Machine-learning estimates, not calculations

| compound | space group | case | functional | result |
|---|---|---|---|---|
| monoclinic HfO2 | - | single I atom replacing O in the first coordination shell of the Zr_Hf substitutional defect | ML-estimated HSE06 | E_B (neutral) 0.38 eV |
| 4H-SiC | P63mc | nearest-neighbour configuration of Ga substituting for C and B on the Si sublattice | ML-HSE06 | energy released by the reaction B_Si(0) + Ga_C(+1) → B_Si–Ga_C(+1) 2.49 eV |